Surrogate-model predictions

Calculations on a complex of Sc at a site normally held by Zn and an extra Be atom between lattice sites at nearest-neighbour separation in crystalline InGaZnO4, with Ga and Zn ordered in rows with ML-estimated HSE06 yield a binding energy (positive if they attract) (Sc_Zn(+1) + Be_i(+2) + 2 e⁻ → Sc_Zn–Be_i(+1)) of -0.57 eV.

With ML-HSE06, we obtain for Ca on Zr's site next to Mg on Zr's site in monoclinic ZrO2 a binding energy (positive if they attract) (Ca_Zr(-2) + Mg_Zr(0) → Ca_Zr–Mg_Zr(-2)) of 0.81 eV.